These calculated values have been blurred a little, so none is exact.

For Al(Mg)–Va(Mg) in magnesia, the E_bind (positive = bound) for (Al(Mg)-Va(Mg))⁺ formed from Al(Mg)⁺ + Va(Mg)⁰ at the approximate PBE0 level of theory is 0.08 eV.
The approximate HSE06 hybrid DFT data give the E_bind (positive = bound) for E_F = E_v + E_g/2 for Si(As)–H(i) in gallium(III) arsenide as about 1.2 eV.
The approximate r²SCAN (VASP, relaxed) E_seg relative to the bulk for Si-site Ga at the junction of amorphous Ti0.50Si0.50 with Si (sample no. 1, layer 3, site no. 4, local environment: 1 Ti, 4 Si) is about -1.19 eV.
Approximate r2SCAN meta-GGA puts the interfacial segregation energy relative to bulk GaN for Sn replacing Ga or In at the interface of In0.25Ga0.75N grown on GaN(0001) (2.85 x 10^14 cm^-2) at -0.30 eV.
In the case of Ar(i) diffusion in germania (P42/mnm, rutile, neutral charge state), the migration energy barrier along the [0 0 1] direction from approximate r2SCAN meta-GGA is about 0.07 eV.
Evaluating the CBM of Al0.5Ga0.5As relative to AlP0.6875Sb0.3125 for AlP0.6875Sb0.3125/Al0.5Ga0.5As on Al0.5Ga0.5As(001) with approximate HSE06 + SOC gives 0.47 eV.
For reference, the approximate r2SCAN meta-GGA E(d = 3.45 Å) − E(nearest pair) for q = +3 (lowest found) for As(Ge)–Va(O) in rutile germania is about 0.01 eV.
Property: VBM of MoS2 relative to B2O3; system: the ML MoS2–B2O3 interface (remark: a learned potential made the glass; this method failed its lab check); approximate r²SCAN with hybrid band edges value: about 4.3 eV.
Going by approximate HSE06 hybrid DFT, the E_bind (positive = bound) for neutral pair from neutral constituents for F(O)–Ge(Zr) in monoclinic zirconium dioxide (P21/c) should be about 1.9 eV.
The segregation energy relative to bulk silicon obtained with approximate HSE06 hybrid DFT for a substitutional Pb impurity (Ge or Si site) at the Si0.5Ge0.5-on-Si(110) interface (1.19 x 10^14 cm^-2) (remark: the alloy is an ordered stand-in) is -0.06 eV.
